# Output of a DFT surrogate for materials that may not exist (not simulated directly)

## Ti3Sb on a H-terminated diamond(110) substrate
ML-r2SCAN with HSE06 band edges results
remark: this method failed a lab check
electron barrier height: 4.91 eV

## monoclinic zirconia (space group P21/c), vanadium-on-Zr substitution
ML-r2SCAN results
remark: further charges may be stable
acceptor ionization energy (0/-): 2.68 eV

## Fm-3m Ir(111) on P21/m ZrS3(001)
ML-r2SCAN+rVV10 results
remark: this method failed a lab check
work of separation: 1.59 J/m²

## cubic Xe(100)/B2 PrMg(110)
ML-r2SCAN+rVV10 results
remark: this method failed a lab check
work of separation: 0.21 J/m²

## rhombohedral hafnium indium bismuth sulfide (HfIn9Bi15S38) (space group R3)
ML-r2SCAN+rVV10 results
heat of formation: -0.60 eV atom⁻¹

## Mg9Nb2Fe4Ni3 (space group Cmmm)
ML-r2SCAN results
plasma frequency: 2.41 eV

## monoclinic Zn2Ge2AsP3 (space group C2), missing P atom, growth conditions most conducive to defect formation
ML-r2SCAN with HSE06 band edges results
remark: further charges may be stable
energy of defect formation with the Fermi level at the gap centre: 1.62 eV

## Ga0.625In0.375As/Al0.375In0.625P heterostructure on a (001) GaAs substrate
ML-HSE06 + SOC results
remark: this method failed a lab check
valence band offset ΔE_v (positive if lower in In0.625Al0.375P): 0.76 eV

## Ba2NbAlCrS7 (space group Cmc21), (110) surface
ML-r2SCAN results
surface energy per unit area: 0.45 J/m²

## rhombohedral scandium tantalum nitride (Sc7Ta8N16) (space group R-3m), (10-17) facet
ML-r2SCAN results
surface energy per unit area: 2.05 J/m²

## Ba5Al3 (space group I4/mcm)
ML-r2SCAN results
plasma frequency: 1.61 eV

## triclinic ZnTaO3F (space group P-1), Co-on-Ta substitution
ML-HSE06 results
remark: further charges may be stable
trap level E_t − E_v (+/0): 0.71 eV